Surrogate-model predictions

monoclinic HfO$_2$ [P2$_1$/c], pair made of a Te-for-O substitution and an O monovacancy; ML-HSE (remark: shallow levels aren't counted); charge-state transition level (-/0) referenced to the VBM: 5.2 eV
monoclinic ordered Hf$_{0.5}$Zr$_{0.5}$O$_2$ [Pc], pair made of an In-for-Hf substitution and a Hf monovacancy, atomically ordered alloy; estimated HSE (remark: shallow levels aren't counted); charge-state transition level (3-/2-) referenced to the VBM: 1.94 eV
zincblende GaAs [F$\bar{4}$3m], pair made of an O-for-As substitution and a P-for-As substitution; estimated HSE (remark: shallow levels aren't counted); charge-state transition level (-/+) referenced to the VBM: 0.89 eV
α-Al$_2$O$_3$ [R$\bar{3}$c], pair made of a Li-for-Al substitution and a Mo-for-Al substitution; estimated HSE (remark: shallow levels aren't counted); charge-state transition level (2+/3+) referenced to the VBM: 0.12 eV
sinoite (Si$_2$N$_2$O), pair made of a Mg-for-Si substitution and a Zn-for-Si substitution; estimated HSE (remark: shallow levels aren't counted); charge-state transition level (3-/2-) referenced to the VBM: 2.93 eV
3C-SiC [F$\bar{4}$3m], pair made of a P-for-C substitution and Ni in an interstitial position; surrogate HSE (remark: shallow levels aren't counted); charge-state transition level (+/2+) referenced to the VBM: 0.39 eV
zinc-blende InP [F-43m], Sr on In's site next to interstitial vanadium (V, which isn't a vacancy); ML-estimated HSE (remark: shallow levels aren't counted); charge-state transition level (0/+) referenced to the VBM: 1.02 eV
C [Fd-3m], vacancy of C next to interstitial Cl; surrogate HSE (remark: shallow levels aren't counted); charge-state transition level (-/0) referenced to the VBM: 2.89 eV
hexagonal La$_2$O$_3$ [P$\bar{3}$m1], pair made of a Nb-for-La substitution and a Sn-for-La substitution; ML-predicted HSE (remark: shallow levels aren't counted); charge-state transition level (5-/3-) referenced to the VBM: 5.27 eV
wurtzite BeO [P6$_3$mc], pair made of a B-for-Be substitution and a Cu-for-Be substitution; estimated HSE (remark: shallow levels aren't counted); charge-state transition level (+/2+) referenced to the VBM: 0.39 eV
β-Ga$_2$O$_3$, pair made of a C-for-O substitution and a native O interstitial; ML-HSE (remark: shallow levels aren't counted); charge-state transition level (0/2+) referenced to the VBM: 3.04 eV
zincblende Si$_{0.5}$Ge$_{0.5}$, pair made of a Sn-for-Ge substitution and a Si monovacancy, atomically ordered alloy; ML-HSE (remark: shallow levels aren't counted); charge-state transition level (-/0) referenced to the VBM: 0.44 eV
monoclinic InGaZnO$_4$ [P2/m], pair made of a Re-for-Ga substitution and Co in an interstitial position, atomically ordered alloy; ML-predicted HSE (remark: shallow levels aren't counted); charge-state transition level (0/+) referenced to the VBM: 2.92 eV
rutile SnO$_2$ [P4$_2$/mnm], pair made of a C-for-Sn substitution and a Cl-for-O substitution; ML-HSE (remark: shallow levels aren't counted); charge-state transition level (2+/3+) referenced to the VBM: 0.26 eV
anatase (TiO$_2$), pair made of Fe in an interstitial position and a native Ti interstitial; surrogate HSE (remark: shallow levels aren't counted); charge-state transition level (+/2+) referenced to the VBM: 3.58 eV
wurtzite GaN [P63mc], C on Ga's site next to interstitial Co; surrogate HSE (remark: shallow levels aren't counted); charge-state transition level (2+/3+) referenced to the VBM: 1.01 eV
beta-Si3N4 [P63/m], I on N's site next to Li on Si's site; ML-estimated HSE (remark: shallow levels aren't counted); charge-state transition level (3-/2-) referenced to the VBM: 4.95 eV
zincblende BN, pair made of Fe in an interstitial position and H in an interstitial position; ML-HSE (remark: shallow levels aren't counted); charge-state transition level (2+/3+) referenced to the VBM: 0.62 eV
m-ZrO$_2$, pair made of a Cl-for-O substitution and Mn in an interstitial position; ML-estimated HSE (remark: shallow levels aren't counted); charge-state transition level (3+/4+) referenced to the VBM: 1.81 eV
C-type Y$_2$O$_3$, pair made of a Li-for-Y substitution and F in an interstitial position; ML-estimated HSE (remark: shallow levels aren't counted); charge-state transition level (3-/2-) referenced to the VBM: 2.21 eV
diamond cubic Si [Fd$\bar{3}$m], pair made of Ge on a lattice site and Sr on a lattice site; surrogate HSE (remark: shallow levels aren't counted); charge-state transition level (0/+) referenced to the VBM: 0.4 eV
rocksalt MgO, pair made of a S-for-O substitution and an Y-for-Mg substitution; surrogate HSE (remark: shallow levels aren't counted); charge-state transition level (0/+) referenced to the VBM: 6.27 eV
alpha-quartz SiO$_2$, pair made of an Al-for-Si substitution and antisite Si on the O sublattice; estimated HSE (remark: shallow levels aren't counted); charge-state transition level (2+/3+) referenced to the VBM: 1.28 eV
bixbyite In$_2$O$_3$ [Ia$\bar{3}$], pair made of a Ge-for-In substitution and C in an interstitial position; ML-predicted HSE (remark: shallow levels aren't counted); charge-state transition level (+/3+) referenced to the VBM: 2.05 eV